Machine-learning estimates, not calculations

Hf5Si3 (10-10)/Rh (100) stack | surrogate r2SCAN+rVV10 | work of separation (WoS) 6.05 J/m^2
V3Sn (100)/MgS (100) stack | surrogate r2SCAN+rVV10 (remark: this method failed a lab check: work of separation) | work of separation (WoS) 1.08 J/m^2
TiAl (001)/ZrMo2 (111) stack | surrogate r2SCAN+rVV10 | work of separation (WoS) 5.34 J/m^2
P63/mmc Be(0001) on P63/mmc MoSe2(0001) | surrogate r2SCAN+rVV10 (remark: this method failed a lab check: work of separation) | work of separation (WoS) 0.38 J/m^2
Y2BiO2 (103)/TaNi2 (001) stack | surrogate r2SCAN+rVV10 | work of separation (WoS) 2.36 J/m^2
Au (111)/MgNb2O6 (010) stack | surrogate r2SCAN+rVV10 (remark: this method failed a lab check: work of separation) | work of separation (WoS) 0.61 J/m^2
Li2AgSb (100)/CdTe (100) stack | surrogate r2SCAN+rVV10 | work of separation (WoS) 1.18 J/m^2
Ti(0001) on Ta2C(0001) (anti-CdI2 structure) | surrogate r2SCAN+rVV10 (remark: this method has passed no lab check, and failed one on pairs that react) | interfacial cleavage energy 5.1 J/m^2
MgPd (111)/NbP (101) stack | surrogate r2SCAN+rVV10 | work of separation (WoS) 2.71 J/m^2
Fm-3m PrN(100) on Pm-3m PbTiO3(100) | surrogate r2SCAN+rVV10 | work of separation (WoS) 1.45 J/m^2
Cu (111)/ZrSiS (001) stack | surrogate r2SCAN+rVV10 | work of separation (WoS) 1.27 J/m^2
Ti3Al (0001)/AlAsO4 (0001) stack | surrogate r2SCAN+rVV10 (remark: this method failed a lab check: work of separation) | work of separation (WoS) 3.67 J/m^2